Rough figures, taken from calculations and perturbed at random

approximate HSE predicts that interstitial H (H_i) diffusion in wurtzite GaN (charge state +1) has an Em in the (0 0 1) plane of 1.08 eV.
approximate r²SCAN predicts that interstitial F (F_i) diffusion in diamond-cubic C (charge state -1) (remark: r2SCAN's barrier changed by -0.70 eV from the smaller supercell to the larger, so it may not be converged in the cell's size; At the highest saddle the closed shell isn't the lowest electronic state) has a migration energy (Em) for three-dimensional transport of 0.99 eV.